amorphous Zr49Ta25Si26 oxide
functional: ML-r2SCAN+rVV10
remark: a learned potential made the glass
gravimetric density: 5.28 g/cm³

Ge0.29Te0.29S0.26Ga0.16 glass
functional: ML-r2SCAN+rVV10
remark: a learned potential made the glass
gravimetric density: 4.64 g/cm³

Sb0.37Ge0.33Ga0.3 glass
functional: ML-r2SCAN+rVV10
remark: a learned potential made the glass
gravimetric density: 5.64 g/cm³

Te0.67In0.15Sb0.11S0.07 glass
functional: ML-r2SCAN+rVV10
remark: a learned potential made the glass
gravimetric density: 5.68 g/cm³

non-crystalline Fe0.56W0.44
functional: ML-r2SCAN
remark: a learned potential made the glass
gravimetric density: 13.68 g/cm³

Ga0.47Zn0.44Hf0.09Ox glass
functional: ML-r2SCAN+rVV10
remark: a learned potential made the glass
gravimetric density: 5.85 g/cm³

amorphous Ni75Zr20Si5
functional: ML-r2SCAN
remark: a learned potential made the glass
gravimetric density: 8.31 g/cm³

amorphous Hf44Ta44Si12 oxide
functional: ML-r2SCAN+rVV10
remark: a learned potential made the glass
gravimetric density: 7.70 g/cm³

Al0.46Hf0.43Si0.11Ox glass
functional: ML-r2SCAN+rVV10
remark: a learned potential made the glass
gravimetric density: 6.19 g/cm³

Te0.33S0.29As0.22P0.16 glass
functional: ML-r2SCAN+rVV10
remark: a learned potential made the glass
gravimetric density: 4.14 g/cm³

amorphous Hf53Fe47 oxynitride with 47% N
functional: ML-r2SCAN+rVV10
remark: a learned potential made the glass
gravimetric density: 8.32 g/cm³

Al0.87B0.09Si0.04Ox glass
functional: ML-r2SCAN+rVV10
remark: a learned potential made the glass
gravimetric density: 3.06 g/cm³

Si0.44Zn0.38B0.18Ox glass
functional: ML-r2SCAN+rVV10
remark: a learned potential made the glass
gravimetric density: 3.19 g/cm³

amorphous Sn64Zr36 oxide
functional: ML-r2SCAN+rVV10
remark: a learned potential made the glass
gravimetric density: 6.14 g/cm³

Al0.4Si0.25Sr0.19Mg0.16Ox glass
functional: ML-r2SCAN+rVV10
remark: a learned potential made the glass
gravimetric density: 3.17 g/cm³

hafnium silicon oxide glass (Si/(Hf+Si) = 0.04)
functional: ML-r2SCAN+rVV10
remark: a learned potential made the glass
gravimetric density: 9.25 g/cm³

amorphous Ti26Pb39Se35
functional: ML-r2SCAN+rVV10
remark: a learned potential made the glass
gravimetric density: 7.12 g/cm³

silicon germanium lanthanum boron oxynitride glass (Si0.84Ge0.07La0.05B0.04O0.839N0.744)
functional: ML-r2SCAN+rVV10
remark: a learned potential made the glass
gravimetric density: 3.03 g/cm³

amorphous Si17Ga27Ge10Te46
functional: ML-r2SCAN+rVV10
remark: a learned potential made the glass
gravimetric density: 4.95 g/cm³

amorphous Zn50Ga34Mg16 oxide
functional: ML-r2SCAN+rVV10
remark: a learned potential made the glass
gravimetric density: 4.99 g/cm³

Al0.69Se0.17Sn0.14 glass
functional: ML-r2SCAN+rVV10
remark: a learned potential made the glass
gravimetric density: 3.90 g/cm³

amorphous Zn38Mg25Ga20In17 oxide
functional: ML-r2SCAN+rVV10
remark: a learned potential made the glass
gravimetric density: 5.18 g/cm³

amorphous Ge23P77
functional: ML-r2SCAN+rVV10
remark: a learned potential made the glass
gravimetric density: 3.14 g/cm³

Si0.75Ta0.25Ox glass
functional: ML-r2SCAN+rVV10
remark: a learned potential made the glass
gravimetric density: 3.58 g/cm³